Co4 Fe3 In1 in No. 229 by ML-r2SCAN meta-GGA → modulus of rigidity (G) 98 GPa
Ba2 Ir4 Mg9 Sc9 in No. 141 by ML-r2SCAN meta-GGA → E$_f$ -0.43 eV atom⁻¹